Surrogate-model predictions

Q: What does ML-predicted r2SCAN+rVV10 give for Fm-3m Cu(110) on Fm-3m TiN(100)?
A: The separation work is 1.74 J/m².

Q: What does ML-predicted r2SCAN+rVV10 give for I4/mmm Ba3In2O6(001) deposited on P42/mnm GeO2(110)?
A: The separation work is 0.67 J/m².

Task: estimate the ML-predicted r2SCAN+rVV10 result for Fm-3m LaS(100) deposited on I4/mcm Zr2Si(001).
Answer: separation work 1.77 J/m²

Task: estimate the ML-predicted r2SCAN+rVV10 result for Pm-3m SrHg(111) on I4/mmm TiAl3(101).
Answer: separation work 1.95 J/m²

Q: What does ML-predicted r2SCAN+rVV10 give for Fm-3m Ir(110) deposited on Fm-3m YB12(110)?
A: The separation work is 4.63 J/m².

Q: What does ML-predicted r2SCAN+rVV10 give for P4/mmm PdHg(110) deposited on Pnma Ir2Si(001)?
A: The separation work is 2.6 J/m².

Task: estimate the ML-predicted r2SCAN+rVV10 result for I4/m Zr5Te4(110) deposited on P63/mmc NbSe2(0001).
Answer: separation work 1.05 J/m²

Q: What does ML-predicted r2SCAN+rVV10 give for the Pd(111)–Hf-terminated HfB2(0001) interface (remark: this method has passed no lab check, and failed one on pairs that react)?
A: The ideal work of separation (W_sep) is 5.7 J/m².

Q: What does ML-predicted r2SCAN+rVV10 give for Pm-3m LuPd(110) deposited on P63/mmc Mg(10-10)?
A: The separation work is 1.73 J/m².

Q: What does ML-predicted r2SCAN+rVV10 give for Im-3m Li(110) on I4/mmm La2BiO2(103)?
A: The separation work is 1.1 J/m².

Task: estimate the ML-predicted r2SCAN+rVV10 result for Pm-3m NbO(100) deposited on Pm-3n V3Sn(100).
Answer: separation work 4.29 J/m²

Task: estimate the ML-predicted r2SCAN+rVV10 result for Fm-3m Pt(110) on Pbam Ru5Si3(110).
Answer: separation work 5.12 J/m²

Task: estimate the ML-predicted r2SCAN+rVV10 result for the Os(0001)–PbWO4(001) interface (remark: this method failed a lab check: a work of adhesion's change between two substrates).
Answer: ideal work of separation (W_sep) 1.11 J/m²

Q: What does ML-predicted r2SCAN+rVV10 give for P21/m MoTe2(001) on P42/mnm TiO2(100) (remark: this method failed a lab check: work of separation)?
A: The separation work is 0.25 J/m².

Task: estimate the ML-predicted r2SCAN+rVV10 result for Cmcm TaB(111) deposited on I4/mmm TiH2(101).
Answer: separation work 3.4 J/m²

Task: estimate the ML-predicted r2SCAN+rVV10 result for P63/mmc Ta3AlC2(0001) deposited on Pm-3m MgAu(111).
Answer: separation work 3.03 J/m²

Task: estimate the ML-predicted r2SCAN+rVV10 result for Pm-3m HoTl(100) deposited on Fm-3m Na2O(110) (remark: this method failed a lab check: work of separation).
Answer: separation work 1.87 J/m²

Q: What does ML-predicted r2SCAN+rVV10 give for Fm-3m Th(110) deposited on Cmc21 MoP2(111)?
A: The separation work is 2.9 J/m².

Q: What does ML-predicted r2SCAN+rVV10 give for P63/mmc Ho(10-10) deposited on P6/mmm ThNi2(0001)?
A: The separation work is 3.69 J/m².

Q: What does ML-predicted r2SCAN+rVV10 give for P6/mmm Li3N(10-10) on I41/a CaWO4(101)?
A: The separation work is 1.17 J/m².

Task: estimate the ML-predicted r2SCAN+rVV10 result for Im-3m Li(100) on P63/mmc ScAl3C3(10-12) (remark: this method failed a lab check: work of separation).
Answer: separation work 1.92 J/m²

Task: estimate the ML-predicted r2SCAN+rVV10 result for P42/mnm RuO2(100) deposited on P63/mmc NiAs(10-10).
Answer: separation work 1.24 J/m²

Task: estimate the ML-predicted r2SCAN+rVV10 result for P6/mmm AlB2(10-11) deposited on Fm-3m Mg2Ge(110) (remark: this method failed a lab check: work of separation).
Answer: separation work 1.35 J/m²

Task: estimate the ML-predicted r2SCAN+rVV10 result for R-3m RbLuS2(0001) deposited on Pm-3m ScF3(110).
Answer: separation work 0.31 J/m²